Machine-learning estimates for real and hypothetical materials.

With ML-r2SCAN+rVV10 with HSE06 band edges, we obtain for monolayer MoSSe (S side down) on HfSiS (remark: this method failed a lab check) a barrier height Φ_Bn of 0.5 eV.

Calculations on SmCoSc (#62) with ML-r²SCAN yield a shear modulus G of 21 GPa.

Calculations on CsNaCr2F7 (#57) with ML-r2SCAN+U+rVV10 (remark: without LO-TO splitting) yield a top zone-centre optical mode of 597 cm⁻¹.

With ML-r²SCAN, we obtain for KRb3BiSb3O8 (#15) an optical dielectric constant calculated with r2SCAN of 3.6.

With ML-r²SCAN, we obtain for cobalt thiogallate (#148) a lattice contribution to the thermal conductivity at room temperature (directional average, single isotope per element, r2SCAN + BTE) of 12 W/mK.

Calculations on As on O's site in TiSn7O16 (Immm) (in the growth that favours it most) with ML-r2SCAN with HSE06 band edges (remark: further charges may be stable) yield a midgap formation energy of 2.8 eV.

With ML-r²SCAN, we obtain for a dilute Ru solute in face-centered cubic palladium a ΔH_sol (elemental solute reference) of 0.5 eV.

With ML-r²SCAN, we obtain for amorphous Mg69Si31 oxide (remark: a learned potential made the glass) a formation energy E_f of -2.9 eV atom⁻¹.

Calculations on NaMg5Ni2O8 (#71) with ML-r2SCAN+U yield a predicted band gap E_g of 0.0 eV.

With ML-r²SCAN, we obtain for the IrZn–a-SiO2 interface (remark: a learned potential made the glass; this method failed a lab check) an eWF of 4.0 eV.

Calculations on C4Mo6Cu2F6O7S2 (P-1) with ML-r2SCAN+rVV10 yield an electron effective mass of 8 m₀.

Calculations on the crystalline Ta3LuC4–a-HfO2 interface with ML-r²SCAN (remark: a learned potential made the glass; this method failed a lab check) yield an eWF of 3.9 eV.